orthorhombic Sc3OS [Cmcm, no. 63]
functional: ML-r2SCAN
plasma energy ħω_p: 2.7 eV

rhombohedral scandium aluminum germanide (ScAl3Ge3) [R-3, no. 148]
functional: ML-r2SCAN, from the Fermi surface
average plasma frequency ωp: 1.8 eV